Properties predicted by machine learning (not first-principles results):

[ML-r2SCAN meta-GGA] monoclinic Co4NiPdRh4 [C2/m]: real part of the dielectric constant at a wavelength of 633 nm = -14.7
[ML-r2SCAN meta-GGA] tetragonal Zr2Ti2AgGe2Rh11 [P4/mmm]: real part of the dielectric constant at a wavelength of 633 nm = 9.8
[ML-r2SCAN meta-GGA] monoclinic RhPt4Al [C2/m]: real part of the dielectric constant at a wavelength of 633 nm = -15.1
[ML-r2SCAN+rVV10] trigonal Sc2SbSe3 [P-3m1]: real part of the dielectric constant at a wavelength of 633 nm = 9.2